Surrogate-model predictions

| compound | functional | remark | result |
|---|---|---|---|
| body-centered tetragonal In(101)/L12 VIr3(100) | ML-predicted r²SCAN+rVV10 | - | work of interfacial separation 3.62 J m⁻² |
| R-3m B13C2(01-12) on R-3 La4Ti3O12(10-14) | ML-predicted r²SCAN+rVV10 | this method failed a lab check: work of separation | work of interfacial separation 1.75 J m⁻² |
| P-62m Pd2Si(10-10) on Pm-3m NdZn(110) | ML-predicted r²SCAN+rVV10 | - | work of interfacial separation 2.9 J m⁻² |
| hexagonal YB2(10-10)/cubic BaSe(100) | ML-predicted r²SCAN+rVV10 | this method failed a lab check: work of separation | work of interfacial separation 1.11 J m⁻² |
| C15 HfMo2(110)/marcasite-type NiSb2(110) | ML-predicted r²SCAN+rVV10 | - | work of interfacial separation 3.76 J m⁻² |
| Pnma NiGe(101) on P6/mmm YSi2(11-20) | ML-predicted r²SCAN+rVV10 | - | work of interfacial separation 2.43 J m⁻² |
| rhombohedral Bi(01-15)/tetragonal PdHg(110) | ML-predicted r²SCAN+rVV10 | - | work of interfacial separation 1.1 J m⁻² |
| tetragonal PrSF(001)/rhombohedral RbTbS2(10-11) | ML-predicted r²SCAN+rVV10 | - | work of interfacial separation 0.41 J m⁻² |
| cubic MgS(100)/monoclinic YTaO4(001) | ML-predicted r²SCAN+rVV10 | - | work of interfacial separation 1.54 J m⁻² |
| cubic TiC(100)/hexagonal PtSb(10-10) | ML-predicted r²SCAN+rVV10 | - | work of interfacial separation 0.95 J m⁻² |
| tetragonal YB4(100)/cubic ZnSe(111)B | ML-predicted r²SCAN+rVV10 | this method failed a lab check: work of separation | work of interfacial separation 1.4 J m⁻² |
| Pu2C3-type Y2C3(100)/cubic CsPbCl3(100) | ML-predicted r²SCAN+rVV10 | this method failed a lab check: work of separation | work of interfacial separation 1.39 J m⁻² |
| bcc Li(110)/cubic LuMg(110) | ML-predicted r²SCAN+rVV10 | - | work of interfacial separation 1.48 J m⁻² |
| cubic TiN(100)/cubic TiW(100) [bcc (100)] | ML-predicted r²SCAN+rVV10 | - | work of interfacial separation 2.36 J m⁻² |
| Pm-3m NdCd(110) on P213 RhSi(110) | ML-predicted r²SCAN+rVV10 | - | work of interfacial separation 2.69 J m⁻² |
| orthorhombic Cu2CdGeS4(010)/monoclinic MgGeO3(11-1) | ML-predicted r²SCAN+rVV10 | - | work of interfacial separation 0.67 J m⁻² |
| hexagonal GaN(11-20)/tetragonal BaO2(001) | ML-predicted r²SCAN+rVV10 | - | work of interfacial separation 1.37 J m⁻² |
| Pm-3n V3Si(100) on P6/mmm BaAg5(11-21) | ML-predicted r²SCAN+rVV10 | - | work of interfacial separation 2.22 J m⁻² |
| fcc Au(100)/orthorhombic V6Si5(110) | ML-predicted r²SCAN+rVV10 | - | work of interfacial separation 2.95 J m⁻² |
| P63/mmc Mg(0001) on P-1 CaGe2O5(010) | ML-predicted r²SCAN+rVV10 | this method failed a lab check: work of separation | work of interfacial separation 0.78 J m⁻² |
| interface between CuAu(101) and antifluorite-structured Na2O(111) | ML-predicted r²SCAN+rVV10 | this method failed a lab check: a work of adhesion's change between two substrates | work of separation (WoS) 0.64 J m⁻² |
| rhombohedral IrF3(10-11)/rhombohedral AlF3(01-12) | ML-predicted r²SCAN+rVV10 | - | work of interfacial separation 0.32 J m⁻² |
| tetragonal CdAs2(100)/triclinic CaGe2O5(010) | ML-predicted r²SCAN+rVV10 | - | work of interfacial separation 0.52 J m⁻² |
| CsCl-type ThTe(110)/tetragonal Mo2B(001) | ML-predicted r²SCAN+rVV10 | - | work of interfacial separation 2.88 J m⁻² |